Neural-network predictions (not simulated directly):

ML-r²SCAN, quasi-harmonic to first order run on Ru2ZrGa (space group Fm-3m) finished: mean linear thermal expansion coefficient at 300 K from r2SCAN = 8.5 10⁻⁶/K